Task: estimate the ML-r2SCAN+U result for trigonal Ru2Cr3Sr5Ba3O22 in P-3.
Answer: formation enthalpy -2.45 eV per atom

Task: estimate the ML-HSE result for cubic V13Fr3O28F12 in I-43m.
Answer: estimated bandgap 3.60 eV

Q: What does ML-r2SCAN+rVV10 give for tetragonal RuIn3(001) on top of tetragonal Zn3P2(001) (remark: this method failed a lab check)?
A: The work of separation per unit area is 1.37 J/m^2.

Task: estimate the ML-HSE06 + spin-orbit coupling result for the Ge/Si0.46875Ge0.53125 interface, strained to Si0.25Ge0.75 (001) (remark: this method failed a lab check).
Answer: valence band offset ΔE_v (positive if lower in Si0.46875Ge0.53125) 0.40 eV

Task: estimate the ML-HSE result for Al3F11 in C2/m.
Answer: estimated bandgap 6.91 eV

Task: estimate the ML-r²SCAN result for a dilute solid solution of ruthenium in cubic Ir in Fm-3m.
Answer: solution energy relative to the elemental solute -0.16 eV

Q: What does ML-r2SCAN+rVV10 with HSE06 band edges give for P213 PtAl(110) on P-3m1 CaZn2P2(0001) (remark: this method failed a lab check)?
A: The electron injection barrier is 0.96 eV.

Task: estimate the ML-r2SCAN+rVV10 with HSE06 band edges result for tetragonal PbClF(001) with a tetragonal MgAs4(101) overlayer.
Answer: valence band offset ΔE_v (positive if lower in PbClF) 2.86 eV

Task: estimate the ML model of a dielectric-dependent hybrid + spin-orbit coupling result for the LaScO3/CaSnO3 interface, strained to Ba0.5Pb0.5TiO3 (001) (remark: this method failed a lab check).
Answer: valence band offset ΔE_v (positive if lower in CaSnO3) 0.85 eV

Task: estimate the ML-r2SCAN+rVV10 result for Si21.3Zr12O66.7 glass (remark: a learned potential made the glass).
Answer: elastic modulus 75 GPa

Task: estimate the ML-r²SCAN result for cubic Ni3EuO4 in Pm-3n.
Answer: estimated bandgap 0.00 eV

Q: What does ML-r²SCAN give for cubic Ca5AgGe9Pd3Pt in Pm-3n?
A: The formation enthalpy is -0.63 eV per atom.